Estimates for ideal, clean interfaces

{"formula": "Pm-3m SrMg(111) on Pm-3m ThRh3(111)", "xc": "ML-predicted r2SCAN+rVV10", "ideal work of separation [J m⁻²]": 2.85}
{"formula": "hexagonal lead iodide (0001) with a face-centered cubic aluminum(111) overlayer", "xc": "ML-predicted r2SCAN+rVV10", "remark": "this method failed a lab check: work of separation", "ideal work of separation [J m⁻²]": 0.26}
{"formula": "Fm-3m VN(100) on P63/mmc Tb(10-10)", "xc": "ML-predicted r2SCAN+rVV10", "ideal work of separation [J m⁻²]": 2.82}
{"formula": "cubic zinc aluminate (110) with a B2 LiTl(110) overlayer", "xc": "ML-predicted r2SCAN+rVV10", "remark": "this method failed a lab check: work of separation", "ideal work of separation [J m⁻²]": 1.2}
{"formula": "cubic ScNiBi(100) with a cubic titanium nitride (100) overlayer", "xc": "ML-predicted r2SCAN+rVV10", "remark": "this method failed a lab check: work of separation", "ideal work of separation [J m⁻²]": 1.72}
{"formula": "cubic iridium(100) with a tetragonal TiGa₃(101) overlayer", "xc": "ML-predicted r2SCAN+rVV10", "ideal work of separation [J m⁻²]": 5.15}
{"formula": "rhombohedral sodium bifluoride (11-20) with a rhombohedral magnesium titanate (01-12) overlayer", "xc": "ML-predicted r2SCAN+rVV10", "ideal work of separation [J m⁻²]": 0.96}
{"formula": "wurtzite-stannite Cu₂CdSiSe₄(010) with a tetragonal bismuth oxytelluride (101) overlayer", "xc": "ML-predicted r2SCAN+rVV10", "ideal work of separation [J m⁻²]": 0.37}